Learned estimates of DFT results (not simulated directly):

Compound  Space group  Method  Resistivity at 300 K [μΩ cm]
Ti$_2$Mn$_4$Si$_7$  P$\bar{4}$n2, tetragonal  ML-DFT (PBEsol)  156
Sr$_6$Cu$_3$Si$_4$Ge$_8$Ir$_9$  P$\bar{4}$m2, tetragonal  ML-PBEsol+SOC  53
OSi$_2$  P6/mmm, hexagonal  ML-DFT (PBEsol)  14.7
HfCuSi  I4/mmm, tetragonal  ML-PBEsol+SOC  12.1
MgZn$_{11}$In$_3$Pt$_9$  Pma2, orthorhombic  ML-DFT (r2SCAN)  11.3
BaMg3Ni8Sb8  C2  ML-DFT (r2SCAN)  47
TaNb3Si4  Cm  ML-DFT (r2SCAN)  40.0
Hf$_3$Nb$_3$B$_8$Pt$_6$C$_4$  C2/c, monoclinic  ML-DFT (PBEsol)  64
Ho$_2$Pt$_6$Si  R$\bar{3}$m, rhombohedral  ML-DFT (r2SCAN)  27.5
Hf$_2$AgAu  Pmma, orthorhombic  ML-DFT (r2SCAN)  20.9
Ni$_2$AuSn$_4$  R$\bar{3}$m, rhombohedral  ML-DFT (r2SCAN)  9.5
Mg$_2$Cu$_5$Zn$_5$  P4/mbm, tetragonal  ML-DFT (r2SCAN)  7.3